Machine-learning estimates, not calculations

* Pt3Sn(111) on TaN-ended Ta2N(−12−11) (ε-Fe2N structure): ML-estimated r2SCAN+rVV10 (remark: this method has passed no lab check, and failed one on pairs that react) work of separation 3.87 J/m²
* film of TbPO<sub>4</sub>(100) on Ca<sub>3</sub>GeO(121): ML-estimated r2SCAN+rVV10 work of separation 1.17 J/m²
* film of Hf(10-10) on B<sub>6</sub>P(10-11): ML-estimated r2SCAN+rVV10 (remark: this method failed a lab check: work of separation) work of separation 4.77 J/m²
* R-3 CaSnF6(11-20) on P42/nmc ZrO2(001): ML-estimated r2SCAN+rVV10 work of separation 1.54 J/m²
* Au(001)/corundum-structured In<sub>2</sub>O<sub>3</sub>(01−12) stack: ML-estimated r2SCAN+rVV10 (remark: this method failed a lab check: a work of adhesion's change between two substrates) work of separation 1.31 J/m²
* P63/mcm Hf5Si3(10-10) on Cmc21 Bi2SiO5(110): ML-estimated r2SCAN+rVV10 (remark: this method failed a lab check: work of separation) work of separation 3.42 J/m²
* P63mc AlN(10-10) on P21/c Ba2TiO4(001): ML-estimated r2SCAN+rVV10 work of separation 1.22 J/m²
* film of NbAs(103) on CoGa(111): ML-estimated r2SCAN+rVV10 work of separation 3.03 J/m²
* film of Nb<sub>2</sub>AlC(0001) on TlInSe<sub>2</sub>(100): ML-estimated r2SCAN+rVV10 (remark: this method failed a lab check: work of separation) work of separation 2.38 J/m²
* film of Os(0001) on LaBi(100): ML-estimated r2SCAN+rVV10 work of separation 2.49 J/m²
* film of CsAu(110) on La<sub>2</sub>O<sub>2</sub>Te(103): ML-estimated r2SCAN+rVV10 work of separation 0.56 J/m²
* film of In(101) on Ta<sub>3</sub>B<sub>2</sub>(100): ML-estimated r2SCAN+rVV10 work of separation 2.73 J/m²